Estimates, from a fitted model

For each compound: ML-estimated phononic thermal conductivity [W/(m K)]; ML-estimated volume per atom V₀ [Å³]; ML-estimated Debye temperature [kelvins]
ZnTa₂Sb₂Te₄, 1.85 26.5 200
TiSeO, 3.83 17.16 298
CrSnTe3, 1.54 28.8 181
Ga₃Cr₄Cs₃S₁₂, 2.34 24.2 242
SnAgCa, 1.72 24.5 245
CrGa₄Nd, 4.00 18.09 314
KGePt, 2.02 25.7 185
CdSiSb₂, 4.26 29.2 223